amorphous 72.5HfO₂–9.9Al₂O₃–17.6TiO₂ (mol%) / ML-r2SCAN+rVV10 (remark: a learned potential made the glass) / mass density: 7.79 g cm⁻³